Neural-network predictions for real and hypothetical materials

Within ML-r2SCAN with HSE06 band edges, a Co-on-Ga substitution (CoGa) in AgGaSiS4 (I-4) (remark: further charges may be stable) is found to have a transition level ε(-/0) measured from the VBM of 1.19 eV.

Within ML-HSE06, a Rh-on-Nb substitution (RhNb) in t-LaNbO4 (remark: further charges may be stable) is found to have a transition level ε(-/0) measured from the VBM of 1.97 eV.

Within ML-r2SCAN+rVV10 with HSE06 band edges, N on Se's site in Al4GeSe7 (Pc) (remark: further charges may be stable) is found to have a transition level ε(-/0) measured from the VBM of 0.64 eV.

Within ML-DD-RSH-CAM, a Co-on-Ti substitution (CoTi) in Ti3O3N2 (Cmcm) (remark: further charges may be stable) is found to have a transition level ε(-/0) measured from the VBM of 0.92 eV.

A N-on-Se substitution (NSe) in 2H ε-GaSe was studied in ML-r2SCAN+rVV10 with HSE06 band edges (remark: further charges may be stable), where its transition level ε(-/0) measured from the VBM equals 0.21 eV.

Within ML-DD-RSH-CAM, an Ag-site vacancy (VAg) in Ag2InGaS4 (silver indium gallium sulfide) (I-4) (remark: further charges may be stable) is found to have a transition level ε(-/0) measured from the VBM of 0.13 eV.

Within ML-r2SCAN+rVV10 with HSE06 band edges, S vacancy in Cu2SiGe2As2S (I212121) (remark: further charges may be stable) is found to have a transition level ε(-/0) measured from the VBM of 0.49 eV.

Within ML-HSE06, a N-on-O substitution (NO) in LiCuO (lithium copper oxide) (I4/mmm) (remark: further charges may be stable) is found to have a transition level ε(-/0) measured from the VBM of 0.88 eV.

Within ML-HSE06, Si on As's site in LaAs2 (P21/c) (remark: further charges may be stable) is found to have a transition level ε(-/0) measured from the VBM of 0.14 eV.

Within ML-r2SCAN+rVV10 with HSE06 band edges, a Li-on-Cd substitution (LiCd) in CdS (cadmium sulfide) (P63mc) (remark: further charges may be stable) is found to have a transition level ε(-/0) measured from the VBM of 0.27 eV.

Within ML-HSE06, a Zn-on-Sr substitution (ZnSr) in Sr2NbN3 (strontium niobium nitride) (C2/c) (remark: further charges may be stable) is found to have a transition level ε(-/0) measured from the VBM of 3.01 eV.

A C-on-As substitution (CAs) in ZnSnAsP (I212121) was studied in ML-HSE06 (remark: further charges may be stable), where its transition level ε(-/0) measured from the VBM equals 0.02 eV.

A N-on-Te substitution (NTe) in Cu2Al2TeS3 (C2) was studied in ML-r2SCAN with HSE06 band edges (remark: further charges may be stable), where its transition level ε(-/0) measured from the VBM equals 0.28 eV.

A Mg-on-Sc substitution (MgSc) in ScN (scandium nitride) (Fm-3m) was studied in ML-r2SCAN with HSE06 band edges (remark: further charges may be stable), where its transition level ε(-/0) measured from the VBM equals 0.00 eV.

A N-on-O substitution (NO) in YOF (P4/nmm) was studied in ML-HSE06 (remark: further charges may be stable), where its transition level ε(-/0) measured from the VBM equals 2.25 eV.

A Ba-site vacancy (VBa) in BaPt2S4 (barium platinum sulfide) (P21/m) was studied in ML-r2SCAN+rVV10 with HSE06 band edges (remark: further charges may be stable), where its transition level ε(-/0) measured from the VBM equals 0.26 eV.